Machine-learning estimates, not calculations

With ML-predicted HSE06, we obtain for W on Hf's site next to Zr on Hf's site in HfO2 in Pca21 (remark: shallow levels aren't counted) a (0/−1) level relative to the valence band maximum of 4.83 eV.